Output of a DFT surrogate for materials that may not exist (not simulated directly)

1. YLaAg₃(0001) slab (R-3m): ML-PBEsol electron work function 2.87 eV
2. Hf2Au3 (I4/mmm), (103) surface: ML-r2SCAN electron work function 4.16 eV